Surrogate-model predictions

Q: What does surrogate DFT-HSE06 give for the Y_Al-Re_Al complex in alpha-Al2O3 (remark: shallow levels aren't counted)?
A: The double donor level (2+/1+) above Ev is 2.94 eV.

Task: estimate the estimated DFT-HSE06 result for the V_Hf-Ca_Zr complex in ordered Hf0.5Zr0.5O2 [Pc, monoclinic] (ordered mixed crystal) (remark: shallow levels aren't counted).
Answer: transition level (4-/6-) above Ev 2.4 eV

Task: estimate the surrogate DFT-HSE06 result for C on O's site next to Ge on Al's site in rhombohedral LaAlO3 [R-3c] (remark: shallow levels aren't counted).
Answer: donor level (1+/0) above Ev 2.63 eV

Task: estimate the surrogate DFT-HSE06 result for the Cr_i-K_Ge complex in Ge (remark: shallow levels aren't counted).
Answer: acceptor level (0/1-) above Ev 0.44 eV